Estimated by a model fitted to DFT

3C-SiC [F-43m], S_Si-F_i complex by ML-estimated HSE06 → association energy for S_Si(+1) + F_i(-1) → S_Si–F_i(0) 1.07 eV
wurtzite ZnO [P63mc], Nb_Zn-P_Zn pair by ML-HSE06 → binding energy when E_F lies at mid-gap -1.84 eV
rutile SnO2 [P42/mnm], Si on Sn's site next to Si on Sn's site by surrogate HSE06 → equilibrium binding energy at mid-gap 0.27 eV
monoclinic HfO2 [P21/c], complex of boron on the hafnium site and a tin atom occupying a hafnium site by ML-predicted HSE06 (remark: shallow levels aren't counted) → +2/+1 charge-state transition energy above the VBM 0.36 eV
hexagonal gallium nitride, C-for-Ga substitution paired with interstitial vanadium by ML-predicted HSE06 hybrid DFT → binding energy Eb (C_Ga (q = +1) + vanadium_i (q = +2) ⇌ (C_Ga-vanadium_i) (q = +3), positive = bound) 0.86 eV
zinc-blende BAs, extra, interstitial lithium atom beside phosphorus in place of one arsenic atom by ML-HSE06 → E_B (neutral) -0.03 eV
α-quartz SiO2, nearest-neighbor pair of a Cu interstitial and a Br atom occupying an O site by estimated HSE06 (remark: shallow levels aren't counted) → transition level above valence band (0/-2) 7.09 eV
β-Ga2O3, complex of Se at a site normally held by O and a single C interstitial at nearest-neighbour separation by ML-estimated HSE06 → energy lowering upon pairing, Se_O(+4) + C_i(+2) → Se_O–C_i(+6) -1.79 eV
rutile GeO2, Zr-on-Ge substitution and the Ge monovacancy on neighbouring sites by surrogate HSE06 → binding energy (positive if they attract) (Zr_Ge(0) + v_Ge(0) + h⁺ → Zr_Ge–v_Ge(+1)) 0.85 eV
hafnon (HfSiO4), Al in place of one Hf atom paired with B replacing a Hf atom by estimated HSE06 (remark: shallow levels aren't counted) → -1/-2 charge-state transition energy above the VBM 1.59 eV
monoclinic ZrO2 [P21/c], In on Zr's site next to interstitial F by ML-HSE06 → binding energy associated with In_Zr(-1) + F_i(-1) → In_Zr–F_i(-2) -0.02 eV
Hf0.5Zr0.5O2 in hafnia's polar orthorhombic form, with Hf and Zr in alternate (001) planes, Al at a site normally held by Zr and W at a site normally held by Hf side by side by surrogate HSE06 (remark: shallow levels aren't counted) → (+2/+1) level measured from the valence band maximum 0.68 eV
InGaZnO4 [P2/m], nearest-neighbour pair of a vacant In site and a vacancy on the In sublattice, an ordered alloy by surrogate HSE06 → stabilization energy of the pair in v_In(-2) + v_In(-2) → v_In–v_In(-4) -0.25 eV
tetragonal SrTiO3 [I4/mcm], N_O-Cu_i pair by estimated HSE06 (remark: shallow levels aren't counted) → transition level above valence band (+4/+1) 1.49 eV
rutile TiO2, -1 state of H_int by surrogate r2SCAN → diffusion barrier 0.94 eV
orthorhombic Si2N2O, B on interstitial sites in charge state 0 by ML-estimated HSE06 → energy barrier for diffusion (excluding formation) 1.87 eV
diamond, Cl atom occupying a C site paired with a C atom at an interstitial site by ML-predicted HSE06 → pair binding energy (Cl_C(0) + C_i(-1) → Cl_C–C_i(-1)) 6.47 eV
diamond cubic Si [Fd-3m], single Mn interstitial immediately neighbouring substitutional Te on the Si site by ML-estimated HSE06 → binding energy associated with Te_Si(0) + Mn_i(0) → Te_Si–Mn_i(0) 0.8 eV
wurtzite AlN, one Sb atom in place of a host Al atom directly beside the N monovacancy by ML-predicted HSE06 → complex binding energy for total charge -2 3.67 eV
tungstenite (WS2) [P63/mmc], Na on the W sublattice and the Zn_W substitutional defect side by side by ML-predicted HSE06 → binding energy of the 0 complex 1.52 eV
zinc-blende ZnS, As_S–V_S pair carrying total charge 0 by ML-r2SCAN → migration barrier 2.21 eV
α-Al2O3 [R-3c], O vacancy paired with a Cu interstitial by surrogate HSE06 → energy gain upon v_O(0) + Cu_i(0) → v_O–Cu_i(0) 2.91 eV
bulk hexagonal BN, substitutional Na on the B site directly beside interstitial Ni by ML-HSE06 (remark: shallow levels aren't counted) → 0/-1 thermodynamic level (from VBM) 2.65 eV
SiGe, ordered as zinc blende (the real alloy is random), complex of an I_Si substitution and the Ge vacancy by ML-HSE06 (remark: shallow levels aren't counted) → ε(0/-1) − E_V 0.7 eV